Estimated by a model fitted to DFT

1. Ta2B(001) [I4/mcm]/Na(100) [Im-3m]: ML-r²SCAN+rVV10 work of separation per unit area 1.33 J m⁻²